Machine-learning estimates, not calculations

- cubic Y2O3 (space group Ia-3), Be_Y-La_Y: ML-HSE association energy for neutral pair from neutral constituents (energy cost of separating the pair) 0.37 eV